Estimates, from a fitted model

# ML-estimated T_m [kelvin]; ML-estimated bulk modulus [GPa]; ML-estimated Debye temperature [kelvins]
hexagonal AlSi [P6$_3$/mmc] 930 78 482
Sr$_2$SO$_5$ 1600 68 364
NdAs3O9 1300 83 390
Mg2Ir 1400 92 312
CoRe$_{0.99}$W$_{0.01}$S 1600 183 340
ErZn$_3$ 1200 79 300
Rb$_2$LaCl$_5$ 950 20.1 190
Nd26Ru8Si9 1300 61 200
BrCl 220 7.5 128
Yb$_{13}$Si$_{14}$ 1700 80 291
InSi 690 59 259
BaPd 1200 36.1 159
K$_4$Na$_2$HfIn$_2$F$_{16}$ 1100 37.0 286
cubic As$_2$O [Pa-3] 770 23.5 230
SmBi$_3$ 1100 53 132
Cr$_2$Zn$_3$O$_9$ 1100 54 361
Er$_{26}$Ru$_8$Sn$_9$ 1500 75 210
TlBr$_6$NC$_9$F$_2$ 570 10.3 144
Te$_2$Sn 840 29.0 153
Ba$_3$Na$_6$Sc$_2$Br$_{18}$ 820 18.0 164
K$_2$HgOsBr$_8$ 630 12.9 114
ordered Ba$_{0.6}$Ca$_{0.4}$Cl$_2$ 1100 32.4 226
NbPb$_3$ 930 64 125
monoclinic Bi$_2$Rh$_3$SC [C2/m] 1100 101 198
OsI4 [Pa-3, cubic] 600 14.7 109
SrFe13 [Fm-3c] 1500 121 394
chlorine(V) fluoride (ClF$_5$) 160 8.1 184
Cs2Ba6NaY 730 7.5 94.3
NiGeO$_3$ 1900 203 607
CaBi 1300 36.2 170
HfS4Cl6 440 10.4 154
La$_2$Ge$_3$S$_9$ 1200 39.0 259